About these data: all values are estimated by a machine-learned model of the named method and are neither calculated nor measured. Some random noise has been added.

Entry for a complex of F occupying one Si site and the N_Si substitutional defect at nearest-neighbour separation in SiGe, ordered as zinc blende (the real alloy is random): ML-estimated HSE06 neutral-state binding energy = 0.82 eV.
What does ML-estimated HSE06 give for the complex binding energy (sum of the two neutral formation energies minus that of the neutral pair) of Sc occupying one Si site with the Ag interstitial as its nearest neighbour in Si? about 3.33 eV.
Based on ML-estimated HSE06, the binding energy (energy released when two neutral defects form a neutral pair) for the first-neighbour pair formed by Al at a site normally held by Ge and substitutional Be on the Si site in SiGe, ordered as zinc blende (the real alloy is random) is estimated at about 0.21 eV.
The neutral complex binding energy for the first-neighbour pair formed by La occupying one Si site and an interstitial Li atom in Si (Fd-3m), according to ML-estimated HSE06, is 2.0 eV.
In the case of W at a site normally held by Ge directly beside Mg substituting for Si in SiGe (remark: all defects neutral), the defect-pair binding energy from ML-estimated HSE06 is 1.3 eV.
For reference, the ML-estimated HSE06 binding energy (neutral pair relative to its separate neutral parts, positive if bound) for Ba at a site normally held by Ge with the O_i defect as its nearest neighbour in SiGe (F-43m) is 1.9 eV.
Entry for the defect in Ge made by adding interstitial B to a vacancy whose nearest neighbours include one Sn: ML-estimated HSE06 sequential binding energy (energy with which the preformed neutral cluster holds one further neutral interstitial) = 5.18 eV.
Q: What is the ML-estimated HSE06 interstitial-to-cluster binding energy for a dopant-vacancy complex of composition Ga2V in Ge after capturing one Pd atom in an interstitial position (remark: all defects neutral)? A: about 3.20 eV.
Based on ML-estimated HSE06, the sequential binding energy (energy with which the preformed neutral cluster holds one further neutral interstitial) for one B atom in an interstitial position bound to a vacant site bordered by four Se in substitutional positions in silicon is estimated at about 3.20 eV.
If ML-estimated HSE06 is used for a vacancy decorated with two Si on adjacent substitutional sites in Ge (Fd-3m) after capturing an extra Hf atom between lattice sites, the resulting capture energy (drop in energy on adding one neutral interstitial to the neutral cluster) is 3.66 eV.
The short answer is that the ML-estimated HSE06 neutral binding energy (referenced to the two isolated neutral defects, positive if pairing is favoured) for one Mn atom in an interstitial position as a nearest neighbour of one Fe atom in an interstitial position in germanium is 2.2 eV.
When an extra Au atom between lattice sites and an interstitial S atom in adjacent positions in the SiGe (F-43m) lattice (remark: all defects neutral) is treated with ML-estimated HSE06, the pairwise binding energy is about 1.0 eV.
For the complex formed when one Al atom in an interstitial position joins a vacancy whose nearest neighbours include one Zn in silicon (remark: all defects neutral), the binding energy of the added interstitial expected from ML-estimated HSE06 is 5.0 eV.
For the stepwise interstitial binding energy of a monovacancy with one B substituted in its first shell in silicon with a single S interstitial attached (remark: all defects neutral), ML-estimated HSE06 yields 5.6 eV.
With ML-estimated HSE06, the complex binding energy (sum of the two neutral formation energies minus that of the neutral pair) for the Sn_Ge substitutional defect in the first coordination shell of Li on the Si sublattice in SiGe, ordered as zinc blende (the real alloy is random) is about 0.4 eV.
The entry for the 1NN complex of the Mn-on-Ge substitution with Re occupying one Si site in SiGe records the ML-estimated HSE06 pair binding energy (energy of the isolated neutral defects minus that of the neutral pair) as 1.5 eV.
Entry for the Au interstitial and substitutional Li on neighbouring sites in germanium (remark: all defects neutral): ML-estimated HSE06 pairwise binding energy = 3.1 eV.
